Surrogate-model predictions for real and hypothetical materials.

ML-r²SCAN+rVV10 with HSE06 band edges run on La3Au3Bi4 [I-43d], oxygen-for-bismuth substitution (remark: further charges may be stable) finished: transition level above valence band (+1/0) = 0.28 eV